Estimates from a network trained on simulations for possibly hypothetical materials.

melt-quenched amorphous Ge63Te10S27 was studied in ML-DFT-r2SCAN (remark: a learned potential made the glass), where its static relative permittivity εr equals 23.0.
melt-quenched amorphous (Ta2O5)0.266(GeO2)0.405(HfO2)0.329 was studied in ML-DFT-r2SCAN (remark: a learned potential made the glass), where its static relative permittivity εr equals 13.2.
melt-quenched amorphous (GeO2)0.731(Al2O3)0.143(ZnO)0.126 was studied in ML-DFT-r2SCAN (remark: a learned potential made the glass), where its static relative permittivity εr equals 7.9.
Within ML-DFT-r2SCAN, melt-quenched amorphous Ge67As18Se15 (remark: a learned potential made the glass) is found to have a static relative permittivity εr of 22.2.
Within ML-DFT-r2SCAN, melt-quenched amorphous (La2O3)0.449(ZrO2)0.551 (remark: a learned potential made the glass) is found to have a static relative permittivity εr of 25.3.
Within ML-DFT-r2SCAN, melt-quenched amorphous Si15Sb21Te64 (remark: a learned potential made the glass) is found to have a static relative permittivity εr of 23.3.
Within ML-DFT-r2SCAN, amorphous B81Zr10Al9 oxide (remark: a learned potential made the glass) is found to have a static relative permittivity εr of 4.89.
Within ML-DFT-r2SCAN, melt-quenched amorphous (Ta2O5)0.286(TiO2)0.496(Sc2O3)0.218 (remark: a learned potential made the glass) is found to have a static relative permittivity εr of 22.5.
melt-quenched amorphous (Ta2O5)0.264(HfO2)0.443(Al2O3)0.164(ZrO2)0.129 was studied in ML-DFT-r2SCAN (remark: a learned potential made the glass), where its static relative permittivity εr equals 16.6.
Within ML-DFT-r2SCAN, amorphous Zr38Hf35Y17N10 oxide (remark: a learned potential made the glass) is found to have a static relative permittivity εr of 20.8.
Within ML-DFT-r2SCAN, melt-quenched amorphous Zr48Ge14As38 (remark: a learned potential made the glass) is found to have a static relative permittivity εr of 19.1.
Within ML-DFT-r2SCAN, melt-quenched amorphous (Ta2O5)0.439(ZnO)0.561 (remark: a learned potential made the glass) is found to have a static relative permittivity εr of 17.5.
Within ML-DFT-r2SCAN, melt-quenched amorphous Zn21Sb19Te60 (remark: a learned potential made the glass) is found to have a static relative permittivity εr of 28.9.
Within ML-DFT-r2SCAN, melt-quenched amorphous (Y2O3)0.353(SiO2)0.561(B2O3)0.086 (remark: a learned potential made the glass) is found to have a static relative permittivity εr of 10.8.
Within ML-DFT-r2SCAN, amorphous Si37La37Zr26 oxide (remark: a learned potential made the glass) is found to have a static relative permittivity εr of 16.0.
Within ML-DFT-r2SCAN, amorphous Ge37Lu22La21Ir20 oxide (remark: a learned potential made the glass) is found to have a static relative permittivity εr of 14.2.